Estimated by a model fitted to DFT

formula & space group & case & functional & result \\
\hline
quartz-type GeO2 & - & P_O substitution beside Ba in place of one Ge atom & ML-estimated HSE06 & binding energy with pair and constituents neutral 4.23 eV \\
wurtzite GaN & - & Cl_i-F_i complex & estimated HSE06 & pair binding energy for a Fermi level at the valence band's top 0.53 eV \\
monoclinic HfO2 & P21/c & single W atom replacing Hf and Nb at a site normally held by Hf on neighbouring sites & ML-HSE06 & fixed-charge binding energy (q = +1) 0.05 eV \\
rutile TiO2 & - & nearest-neighbor pair of Mg on the Ti site and Hf at a Ti site & ML-predicted HSE06 & binding energy for Hf_Ti(0) + Mg_Ti(-2) → Hf_Ti–Mg_Ti(-2) -0.05 eV \\
diamond cubic Si & - & Bi_Si substitution paired with an iron atom at an interstitial site & estimated HSE06 & energy lowering upon pairing, Bi_Si(+1) + Fe_i(0) → Bi_Si–Fe_i(+1) 0.03 eV \\
cubic InP & F-43m & 1NN complex of an interstitial Mn atom with one Se atom in place of a host P atom & estimated HSE06 & pair binding energy at total charge +3 -0.79 eV \\
β-Si3N4 & P63/m & O on N's site next to S on N's site & ML-estimated HSE06 & pair binding energy (O_N(+1) + S_N(+1) → O_N–S_N(+2)) -0.46 eV \\
wurtzite AlN & - & C_Al-Mn_Al pair & ML-predicted HSE06 & equilibrium binding energy at the valence band's top -0.43 eV \\
hexagonal BN & - & complex of an interstitial F atom and the O_N substitutional defect at nearest-neighbour separation & surrogate HSE06 & binding energy in the neutral charge state 6.37 eV \\
quartz (SiO2) & P3221 & complex of a single N atom replacing O and one As atom in place of a host O atom at nearest-neighbour separation & ML-predicted HSE06 & binding energy (positive if they attract) (between neutral defects) 2.11 eV \\
fluorite CaF2 & - & complex of copper on the calcium site and interstitial hydrogen & surrogate HSE06 & binding energy (positive if they attract) (Cu_Ca(+1) + H_i(+1) → Cu_Ca–H_i(+2)) 0.33 eV \\
rutile SnO2 & - & nearest-neighbor pair of Y on the Sn site and In in place of one Sn atom & ML-HSE06 & binding energy of the complex formed via In_Sn(0) + Y_Sn(+1) → In_Sn–Y_Sn(+1) 0.74 eV \\